Properties predicted by machine learning for real and hypothetical materials:

1. ZnO (0001̄) with a VIr overlayer: ML-r2SCAN with HSE06 band edges (remark: this method failed a lab check) n-type Schottky barrier 0.03 eV
2. Si (001) with a Sc₅Sn₃ overlayer, with Ba segregation: ML-r2SCAN with HSE06 band edges (remark: this method failed a lab check) n-type Schottky barrier 0.12 eV